Surrogate-model predictions

- ThIr₅(101̄0)/NiGe(101) stack: estimated r²SCAN+rVV10 work of separation 3.59 J m⁻²
- Au₂O₃(110)/DyCl₃(010) stack: estimated r²SCAN+rVV10 work of separation 0.92 J m⁻²
- Zn(0001) on CaF2(110) (fluorite structure): estimated r²SCAN+rVV10 (remark: this method failed a lab check: a work of adhesion's change between two substrates) work of separation 0.48 J m⁻²
- ScNi₂(111)/Ge₂As₂Te₅(0001) stack: estimated r²SCAN+rVV10 (remark: this method failed a lab check: work of separation) work of separation 2.55 J m⁻²
- Pnma TiSi(110) on P-3m1 Tm2O2S(0001): estimated r²SCAN+rVV10 (remark: this method failed a lab check: work of separation) work of separation 1.47 J m⁻²
- ZrN(110)–Re(0001) interface: estimated r²SCAN+rVV10 (remark: this method has passed no lab check, and failed one on pairs that react) work of separation 4.06 J m⁻²
- MgO(100)/InN(101̄0) stack: estimated r²SCAN+rVV10 work of separation 1.19 J m⁻²
- P-3m1 Co2AlSi2(01-11) on Pm-3m LuMg(100): estimated r²SCAN+rVV10 work of separation 3.25 J m⁻²